Estimated by a model fitted to DFT

{"formula": "orthorhombic Pt3Ge2(100) deposited on bcc Mo(110)", "xc": "ML-predicted r2SCAN+rVV10", "work of separation [J/m²]": 4.14}
{"formula": "monoclinic Nb2Se3(10-1) deposited on HfO2(001) [Pbca]", "xc": "ML-predicted r2SCAN+rVV10", "remark": "this method failed a lab check: work of separation", "work of separation [J/m²]": 0.45}
{"formula": "tetragonal SnO(001) deposited on triclinic Nb2Se9(001)", "xc": "ML-predicted r2SCAN+rVV10", "work of separation [J/m²]": 0.21}
{"formula": "delafossite PtCoO2(0001) deposited on trigonal GeO2(10-10)", "xc": "ML-predicted r2SCAN+rVV10", "remark": "this method failed a lab check: work of separation", "work of separation [J/m²]": 4.55}
{"formula": "TaN(10-10) [P-6m2] deposited on cubic NbC(100)", "xc": "ML-predicted r2SCAN+rVV10", "work of separation [J/m²]": 1.08}
{"formula": "columbite CaNb2O6(100) deposited on rhombohedral RbDyO2(0001)", "xc": "ML-predicted r2SCAN+rVV10", "work of separation [J/m²]": 1.11}
{"formula": "tetragonal InGaSb2(100) [zincblende (110)] deposited on perovskite KMgH3(110)", "xc": "ML-predicted r2SCAN+rVV10", "work of separation [J/m²]": 0.62}
{"formula": "tetragonal Hf3Ge2(110) deposited on half-Heusler TmNiSb(110)", "xc": "ML-predicted r2SCAN+rVV10", "remark": "this method failed a lab check: work of separation", "work of separation [J/m²]": 2.86}